Estimates from a network trained on simulations (not calculations)

Q: What does ML-r2SCAN+rVV10 give for Ba4P2O(101) surface (I4/mmm) (from the bulk band edges)?
A: The ionization energy is 2.17 eV.

Q: What does ML-r2SCAN give for the (031) facet of lanthanum vanadium iron oxide (LaV8FeO23) (F222) (from the bulk band edges)?
A: The ionization energy is 8.66 eV.